Formula, Space group, Functional, Remark, Top optical phonon [cm-1]
tetragonal CsAgGeSb2S7, I-4, ML-r2SCAN, without LO-TO splitting, 401
cubic PbZrO3, Pm-3m, ML-r2SCANh, without LO-TO splitting, 530
Ca3Al6In2As10, C2/m, ML-r2SCAN, without LO-TO splitting, 389
tetragonal Mg4CdP2PtO12, P-4m2, ML-r2SCAN, without LO-TO splitting, 1025